Estimates, from a fitted model

Each compound, then its ML-estimated fundamental gap [eV]
GeS0.78Te0.22 [Pnma] is 1.09
Cu0.9Ni0.1RhGeS4 is 0.91
AlHO5Sb2 is 3.65
Li0.61Cu1.39ZnSnS4 is 1.70
F2 is 6.13
YVSe0.8S1.2O8 is 2.71
EuZn2As1.97P0.03 is 1.10
Se0.48S1.52Ge is 2.88